{"formula": "non-crystalline magnesium calcium silicon oxynitride (Mg0.56Ca0.23Si0.21O0.807N0.269)", "xc": "ML-r²SCAN+rVV10", "remark": "a learned potential made the glass", "mass density (ρ) [g/cm³]": 2.9}
{"formula": "non-crystalline indium tin zinc oxide (Sn/(In+Sn+Zn) = 0.34, Zn/(In+Sn+Zn) = 0.05)", "xc": "ML-r²SCAN+rVV10", "remark": "a learned potential made the glass", "mass density (ρ) [g/cm³]": 6.7}
{"formula": "non-crystalline Te0.42Ge0.37Se0.14Si0.07", "xc": "ML-r²SCAN+rVV10", "remark": "a learned potential made the glass", "mass density (ρ) [g/cm³]": 5.0}
{"formula": "non-crystalline YLaOx (Y:La = 54:46)", "xc": "ML-r²SCAN+rVV10", "remark": "a learned potential made the glass", "mass density (ρ) [g/cm³]": 5.6}